Estimates for ideal, clean interfaces

ML-r2SCAN+rVV10 predicts that Cu2ZnGeS4(001) covered by NaH(100) has a work of separation (WoS) of 0.74 J/m^2.
ML-r2SCAN+rVV10 gives Im-3m Ir3Ge7(100) on Fm-3m LiBr(100) (remark: this method failed a lab check: work of separation) a work of separation (WoS) of 0.33 J/m^2.
ML-r2SCAN+rVV10 gives Ba2BiSbO6(10-11) covered by Ti3SiC2(0001) (remark: this method failed a lab check: work of separation) a work of separation (WoS) of 3.8 J/m^2.
ML-r2SCAN+rVV10 gives In2Si2O7(010) covered by TaB2(10-11) (remark: this method failed a lab check: work of separation) a work of separation (WoS) of 1.4 J/m^2.
ML-r2SCAN+rVV10 predicts that cubic C(111) covered by CuAlS2(101) has a work of separation (WoS) of 2.25 J/m^2.
ML-r2SCAN+rVV10 predicts that the CuZn(110)–LaOCl(001) interface (remark: this method failed a lab check: a work of adhesion's change between two substrates) has an interfacial cleavage energy of 0.4 J/m^2.
ML-r2SCAN+rVV10 gives HfRu(111) covered by Nb5N6(0001) a work of separation (WoS) of 3.53 J/m^2.
ML-r2SCAN+rVV10 predicts that Ba2ZrS4(001) covered by Li(110) (remark: this method failed a lab check: work of separation) has a work of separation (WoS) of 0.87 J/m^2.
ML-r2SCAN+rVV10 gives BaSnF6(11-20) covered by Rb2TeCl6(111) a work of separation (WoS) of 0.33 J/m^2.
ML-r2SCAN+rVV10 predicts that the Co(0001)–ScN(001) interface (remark: this method failed its lab check) has an interfacial cleavage energy of 1.94 J/m^2.
ML-r2SCAN+rVV10 predicts that trigonal GeO2(10-10) covered by In(101) (remark: this method failed a lab check: work of separation) has a work of separation (WoS) of 1.78 J/m^2.
ML-r2SCAN+rVV10 predicts that Fm-3m Ag(100) on Cmc21 Rb2Se3(110) (remark: this method failed a lab check: work of separation) has a work of separation (WoS) of 0.7 J/m^2.
ML-r2SCAN+rVV10 gives Bi2TeO6(010) covered by Pd7Se2(001) (remark: this method failed a lab check: work of separation) a work of separation (WoS) of 1.17 J/m^2.
ML-r2SCAN+rVV10 predicts that Tb(0001) covered by Ti2GaN(0001) has a work of separation (WoS) of 3.05 J/m^2.
ML-r2SCAN+rVV10 predicts that KZnF3(110) covered by rhombohedral BaTiO3(11-20) has a work of separation (WoS) of 2.2 J/m^2.
ML-r2SCAN+rVV10 predicts that LiGa(100) covered by Cs(110) has a work of separation (WoS) of 0.59 J/m^2.